FeTc [P213] | ML-r²SCAN | largest phonon band gap: 5 cm^-1
NaClO3 (sodium chlorate) [Cmc21] | ML-r²SCAN | largest phonon band gap: 293 cm^-1
ruthenium oxide (Ru6O) [P-31m] | ML-r²SCAN | largest phonon band gap: 102 cm^-1
Ba5Sn2P6 [P21] | ML-r2SCAN+rVV10 | largest phonon band gap: 35 cm^-1